ML-r2SCAN+rVV10 predicts that AgBiF₈ in P2₁/m has a hole effective mass mh* of 7 m_e. ML-r2SCAN+rVV10 predicts that ClH₁₉N₁₆O₃ in P1̄ has a hole effective mass mh* of 14 m_e. ML-r2SCAN+rVV10 gives CdFrP in P4/nmm a hole effective mass mh* of 0.6 m_e. ML-r2SCAN+rVV10 predicts that CClMnN₃Y in P2₁/c has a hole effective mass mh* of 4 m_e. ML-r2SCAN+rVV10 predicts that Ba2Ra2Pm4NF17 in C2/m has a hole effective mass mh* of 13 m_e. ML-DFT-r2SCAN gives BaHfN₆W₂ in Amm2 a hole effective mass mh* of 1.1 m_e. ML-r2SCAN+rVV10 predicts that Co₂GeS₄ in I4̄ has a hole effective mass mh* of 2.3 m_e. ML-DFT-r2SCAN gives AgNa₅S₇Si₂ in C2/c a hole effective mass mh* of 2.9 m_e. ML-HSE06 with spin-orbit coupling where it matters, averaged at 300 K, over all directions predicts that Mg4InPS4 in Cmc21 (carriers: holes) has a HSE06 mean hole effective mass mh* of 1.4 m_e. ML-r2SCAN+U gives FeMgO₈V₂ in P1̄ a hole effective mass mh* of 7 m_e. ML-r2SCAN+rVV10 gives ordered Rb₂Te₀.₅Se₀.₅ in P2₁/m a hole effective mass mh* of 5 m_e. ML-DFT-r2SCAN gives RbCr(SeO3)2 in Pnma a hole effective mass mh* of 7 m_e. ML-r2SCAN+rVV10 predicts that CH₂O₂·HF in Pnma has a hole effective mass mh* of 6 m_e. ML-DFT-r2SCAN gives AgNa₆O₇RbU in Cm a hole effective mass mh* of 9 m_e. ML-r2SCAN+rVV10 predicts that Hf₇I₇La₁₁N₁₆PtTe₂ in C2/c has a hole effective mass mh* of 1.3 m_e. ML-DFT-r2SCAN gives Ba3SiSe5 in I4/mcm a hole effective mass mh* of 0.8 m_e. ML-r2SCAN+rVV10 gives Br₈InRbZn₂ in R3̄ a hole effective mass mh* of 5 m_e. ML-r2SCAN+rVV10 gives Ag₆Cd₃Cl₂₀GeZn₃ in I4̄2m a hole effective mass mh* of 3.1 m_e. ML-r2SCAN+rVV10 predicts that CsCaNdGeI3Br in P-1 has a hole effective mass mh* of 1.0 m_e. ML-r2SCAN+rVV10 predicts that CaKPS₄ in Pnma has a hole effective mass mh* of 1.5 m_e. ML-DFT-r2SCAN gives GeO₄Rb in C2/c a hole effective mass mh* of 12 m_e. ML-r2SCAN+rVV10 gives BiNaS₂ in C2/c a hole effective mass mh* of 0.30 m_e. ML-DFT-r2SCAN gives Ba₃NpO₉Sc₂ in Pmmn a hole effective mass mh* of 18 m_e. ML-DFT-r2SCAN gives B₂CdHfO₆ in R3̄ a hole effective mass mh* of 1.8 m_e.